Surrogate-model predictions

Crystal  Symmetry  System  Theory  Remark  Result
diamond cubic Si  Fd-3m  Pt on Si's site next to interstitial Cr  ML-predicted HSE06  shallow levels aren't counted  transition level above valence band (+1/0) 0.36 eV
alpha-alumina  R-3c  Sc replacing Al next to Si replacing Al  ML-predicted HSE06  shallow levels aren't counted  transition level above valence band (+1/-1) 6.57 eV
β-silicon nitride  P6_3/m  C replacing Si next to Sn replacing Si  ML-HSE06  shallow levels aren't counted  transition level above valence band (-2/-4) 4.82 eV
monoclinic ZrO2  P21/c  Be on Zr's site next to Mn on Zr's site  ML-HSE06  shallow levels aren't counted  transition level above valence band (-2/-3) 2.34 eV
aluminum nitride  -  Ba replacing Al next to Mn at an interstitial site  surrogate HSE06  shallow levels aren't counted  transition level above valence band (0/-1) 4.04 eV
wurtzite ZnO  P63mc  Ta on Zn's site next to interstitial Zn  ML-HSE06  shallow levels aren't counted  transition level above valence band (+5/+4) 1.13 eV
rutile TiO2  P42/mnm  Ca on Ti's site next to W on Ti's site  ML-estimated HSE06  shallow levels aren't counted  transition level above valence band (+2/0) 0.43 eV
monoclinic HfO2  P21/c  Ba on Hf's site next to La on Hf's site  ML-predicted HSE06  shallow levels aren't counted  transition level above valence band (+1/0) 0.48 eV
beta-Ga2O3  C2/m  As on Ga's site next to N on O's site  ML-estimated HSE06  shallow levels aren't counted  transition level above valence band (+5/+3) 0.46 eV
cubic yttrium oxide  Ia-3  N replacing O next to Zn replacing Y  ML-predicted HSE06  shallow levels aren't counted  transition level above valence band (+3/+2) 1.5 eV
tetragonal rutile tin dioxide  -  As replacing O next to Fe at an interstitial site  surrogate HSE06  shallow levels aren't counted  transition level above valence band (+5/+3) 0.72 eV
IGZO  P2/m  Sn replacing Ga next to vanadium at an interstitial site, ordered arrangement of the alloy atoms  ML-estimated HSE06  shallow levels aren't counted  transition level above valence band (+4/+3) 1.35 eV
ordered Hf0.5Zr0.5O2  Pc  C replacing O next to Te replacing O, ordered arrangement of the alloy atoms  ML-predicted HSE06  shallow levels aren't counted  transition level above valence band (+6/+4) 2.55 eV
4H-silicon carbide  -  missing Si atom next to Na at an interstitial site  surrogate HSE06  shallow levels aren't counted  transition level above valence band (-2/-3) 2.48 eV
wurtzite GaN  P63mc  Ag on Ga's site next to Mn on Ga's site  estimated HSE06  shallow levels aren't counted  transition level above valence band (+2/+1) 0.05 eV
wurtzite BeO  P63mc  Li on Be's site next to Ta on Be's site  estimated HSE06  shallow levels aren't counted  transition level above valence band (+2/+1) 3.84 eV